Predictions of a model fitted to DFT for materials that may not exist.

When Dy4TeSO4 (010) (space group P-1) is calculated with ML-r²SCAN+rVV10 (remark: 4f levels left out), the E_vac − E_VBM is 4.7 eV.

When a Sc(0001)/bismite-type Bi2O3(010) stack is calculated with ML-r²SCAN+rVV10 with HSE06 band edges, the Schottky barrier to the conduction band is 1.0 eV.